Estimates, from a fitted model

For each compound: ML-estimated band-gap energy [eV]; ML-estimated thermal conductivity [W/(m K)]
B6BrNa3O10: 6.13 2.5
Nd3MgInS7: 2.54 1.0
ZnIn2(V2O7)2: 2.63 3.1
NaLiCrO4: 2.49 2.7
P21/c Nd4Si3S12: 3.03 1.1
BaHgSiSe4: 2.71 0.53
GaSI: 3.17 1.9
Ca2Sb6.9C0.1HO14: 3.09 1.4
LiSb(PS3)2: 2.42 1.3
Ho3AlO6: 6.13 4.0
Sb6Mo3RhSe6: 0.54 1.9
Cs3Ta2TiS11: 1.72 0.64
LiYb0.75Tm0.25Se2: 1.97 1.6
Mg0.17Ni0.83O: 3.91 14
Sr2MgW0.4Mo0.6O6: 2.87 3.1
Cs2Cd2Te3: 2.44 0.47
GaSnAsSe: 0.74 4.2
P21/c HfPS3: 2.14 2.8
PRuSe: 1.10 15
Cd3.92Fe0.08GeS6Co0.005: 2.42 1.7
Sr3Mg0.75Cd0.25P2Se9: 2.21 0.77
BaNa2SiS4: 4.24 1.3
KSrP: 1.33 1.8
Pr3Mo(BrO2)3: 2.82 1.4